About these data: all values are estimated by a machine-learned model of the named method and are neither calculated nor measured. Some random noise has been added.

When interstitial Ti adjacent to interstitial Mo in cuprite cuprous oxide is treated with surrogate DFT-HSE06, the pairing energy (neutral defects, isolated defects minus complex) is 1.3 eV.
For a system consisting of the (In(B)–Na(i)) defect complex in cubic boron monoarsenide (F-43m), the surrogate DFT-HSE06 E_bind for neutral pair from neutral constituents (energy released on pairing) is 1.45 eV.
We report the surrogate DFT-HSE06 neutral-pair binding energy for an adsorbed vanadium atom and one Li atom adsorbed on the sheet in adjacent positions in the ML WS2 lattice as about 1.0 eV.
Surrogate DFT-HSE06 | S on O's site next to S on O's site in bixbyite In2O3 (Ia-3) | binding energy (positive if they attract) (between neutral defects) | about -0.4 eV
Here the binding energy E_b (neutral pair from neutral constituents, isolated defects minus complex) for interstitial Al next to interstitial Fe in HfSiO4 (I41/amd) is given by surrogate DFT-HSE06 as about -0.2 eV.
Checked the surrogate DFT-HSE06 E_bind (neutral pair from neutral constituents, positive = bound) for As on O's site next to interstitial F in MgO (Fm-3m) and got 0.19 eV.
Property: complex binding energy for neutral pair from neutral constituents (energy cost of separating the pair); system: a pair made of Mn replacing B and Be replacing B (Mn_{B}–Be_{B}) in h-boron nitride; surrogate DFT-HSE06 value: 1.2 eV.
Evaluating the Eb for neutral pair from neutral constituents (isolated defects minus complex) for the Te_{O}–Se_{O} complex in ZnO with surrogate DFT-HSE06 gives -0.5 eV.
Estimated complex binding energy (positive = bound) for neutral defects for the Zr-B pair (Zr(i)–B(i)) in ceria (CeO2) (surrogate DFT-HSE06): 0.6 eV.
